amorphous Si83Sc17 oxynitride with 22% N
functional: an ML model of a learned potential
mass density: 2.6 g/cm³

amorphous Sb8Ge26As5S61
functional: an ML model of a learned potential
mass density: 3.1 g/cm³

amorphous As36Se64
functional: an ML model of a learned potential
mass density: 4.2 g/cm³

amorphous Si40Ti28Al20Y12 oxynitride with 39% N
functional: an ML model of a learned potential
mass density: 3.6 g/cm³

silicon titanium oxide glass (Si0.7Ti0.3O2)
functional: an ML model of a learned potential
mass density: 2.5 g/cm³

silicon strontium magnesium oxide glass (Sr/(Si+Sr+Mg) = 0.34, Mg/(Si+Sr+Mg) = 0.28)
functional: an ML model of a learned potential
mass density: 3.4 g/cm³

Ga–Sb–Te glass (11 at.% Ga, 30 at.% Sb and 59 at.% Te)
functional: an ML model of a learned potential
mass density: 5.8 g/cm³

MgYLaON glass (24.7 at.% Mg, 17.4 at.% Y, 6.3 at.% La, 34.6 at.% O and 17 at.% N)
functional: an ML model of a learned potential
mass density: 4.4 g/cm³

Si–As–Te glass (20 at.% Si, 12 at.% As and 68 at.% Te)
functional: an ML model of a learned potential
mass density: 4.8 g/cm³

amorphous Mg42Sb34Y24 oxide
functional: an ML model of a learned potential
mass density: 4.4 g/cm³

Sc–Te–Se glass (17 at.% Sc, 78 at.% Te and 5 at.% Se)
functional: an ML model of a learned potential
mass density: 5.3 g/cm³

As–S glass (83 at.% As and 17 at.% S)
functional: an ML model of a learned potential
mass density: 4.2 g/cm³

Si–As–Te–Se glass (9 at.% Si, 32 at.% As, 18 at.% Te and 41 at.% Se)
functional: an ML model of a learned potential
mass density: 4.3 g/cm³

Ge–Si–Te–Se glass (13 at.% Ge, 7 at.% Si, 72 at.% Te and 8 at.% Se)
functional: an ML model of a learned potential
mass density: 5.1 g/cm³

As–Se–S glass (39 at.% As, 35 at.% Se and 26 at.% S)
functional: an ML model of a learned potential
mass density: 3.7 g/cm³

yttrium germanium lanthanum oxide glass (Ge/(Y+Ge+La) = 0.38, La/(Y+Ge+La) = 0.17)
functional: an ML model of a learned potential
mass density: 4.9 g/cm³

aluminum silicon magnesium oxide glass (Si/(Al+Si+Mg) = 0.35, Mg/(Al+Si+Mg) = 0.16)
functional: an ML model of a learned potential
mass density: 2.6 g/cm³

SrSiON glass (24 at.% Sr, 19.6 at.% Si, 42.9 at.% O and 13.5 at.% N)
functional: an ML model of a learned potential
mass density: 3.8 g/cm³

SiAlON glass (26.4 at.% Si, 13 at.% Al, 36.9 at.% O and 23.6 at.% N)
functional: an ML model of a learned potential
mass density: 2.7 g/cm³

Te–S glass (59 at.% Te and 41 at.% S)
functional: an ML model of a learned potential
mass density: 4.8 g/cm³

Ge–Te–Se glass (33 at.% Ge, 30 at.% Te and 37 at.% Se)
functional: an ML model of a learned potential
mass density: 4.7 g/cm³

aluminum lanthanum tellurium oxide glass (La/(Al+La+Te) = 0.43, Te/(Al+La+Te) = 0.08)
functional: an ML model of a learned potential
mass density: 4.7 g/cm³

AlSiLaON glass (16 at.% Al, 14.4 at.% Si, 10.7 at.% La, 38.9 at.% O and 20 at.% N)
functional: an ML model of a learned potential
mass density: 4.0 g/cm³

silicon aluminum magnesium oxide glass (Al/(Si+Al+Mg) = 0.09, Mg/(Si+Al+Mg) = 0.07)
functional: an ML model of a learned potential
mass density: 2.2 g/cm³

amorphous Si65Ni23Ta12 oxide
functional: an ML model of a learned potential
mass density: 3.1 g/cm³

Si–As–S glass (13 at.% Si, 14 at.% As and 73 at.% S)
functional: an ML model of a learned potential
mass density: 2.1 g/cm³

silicon titanium barium oxide glass (Ti/(Si+Ti+Ba) = 0.22, Ba/(Si+Ti+Ba) = 0.22)
functional: an ML model of a learned potential
mass density: 3.3 g/cm³

silicon magnesium oxide glass (Mg/(Si+Mg) = 0.36)
functional: an ML model of a learned potential
mass density: 2.5 g/cm³

silicon gallium oxide glass (Ga/(Si+Ga) = 0.48)
functional: an ML model of a learned potential
mass density: 3.0 g/cm³

silicon lanthanum scandium oxide glass (La/(Si+La+Sc) = 0.21, Sc/(Si+La+Sc) = 0.16)
functional: an ML model of a learned potential
mass density: 3.4 g/cm³

amorphous As21Ge17Ga13S49
functional: an ML model of a learned potential
mass density: 3.5 g/cm³

GeAlTaON glass (18.3 at.% Ge, 16.3 at.% Al, 4.3 at.% Ta, 39.7 at.% O and 21.4 at.% N)
functional: an ML model of a learned potential
mass density: 4.3 g/cm³